formula & symmetry & theory & average volume per atom [Å^3/atom] \\
\hline
Mg2CdO6S & P-1 & ML-DFT-r2SCAN & 12.3 \\